Estimates, from a fitted model

# ML-estimated ε_∞; ML-estimated band-gap energy [electron-volts]; ML-estimated energy of formation [eV/atom]; ML-estimated average volume per atom [Å³]; ML-estimated shear modulus [GPa]
K3MgF5 1.9 10.38 -3.33 15.90 21.7
Mo4CuLa6O22 4.5 2.26 -2.89 13.87 43.0
Ta1.93Ni0.07Pb1.83O6.39 5.7 3.44 -2.44 13.86 61
AgCdF3 2.5 4.20 -1.87 14.23 20.6
BiLaO3 5.3 2.70 -2.50 16.50 34.3
TeW2O8 4.9 3.40 -1.87 13.67 32.8
Co2V7Er3O24 4.3 1.94 -2.64 13.18 39.6
Bi0.14Y0.86VO4 4.1 3.29 -3.01 13.54 47.0
Al0.32In0.68N 5.5 2.10 -0.56 13.54 76
AuI14 9 1.05 -0.03 43.4 5.1
MnGa0.36Sb1.64Te4 24 0.41 -0.29 29.9 16.9
KPrO3 3.7 3.35 -2.67 16.51 34.8
Ir4Ag3F15 3.4 2.42 -1.42 13.58 17.5
HgGa3Tl3Mg2Te9 10 1.12 -0.51 30.8 13.7
Si0.6P0.4 12 1.30 -0.21 18.96 46.4
Bi3DyLi4C12O14 3.7 2.81 -1.17 14.53 16.7